# Learned estimates of DFT results for known or invented materials (not simulated directly)

Zn6NiAg2Ir9 (space group P21/m) was studied in ML-DFT-r2SCAN, where its Debye temperature TD equals 310 K.
Within ML-DFT-r2SCAN, FrKTl2Ge2F12 (space group Pnma) is found to have a crystal density of 5.4 g/cm³.
Within ML-DFT-r2SCAN, Pt2Mn7 (space group P-62m) is found to have an imaginary part of the interband dielectric function at 2 eV of 20.
Within ML-DFT-r2SCAN, Ac2HgS4 (space group C2/m) is found to have a mdh* of 3.0 m₀.
Within ML-DFT-r2SCAN, MgPt2Zn3 (space group P6/mmm) is found to have a minimum unscreened plasma frequency of 4.8 eV.
RbTaSeO6 (space group P-31c) was studied in ML-r2SCAN + SOC, where its energy separation of the spin-split valence bands equals 0.0 meV.
Li7TaO6 (space group R3) was studied in ML-DFT-r2SCAN, where its absolute value of the hydrostatic piezoelectric modulus dh equals 0.6 pC/N.
Within ML-DFT-r2SCAN, BaMg9Zn3 (space group C2/m) is found to have a lowest principal unscreened plasma frequency of 3.9 eV.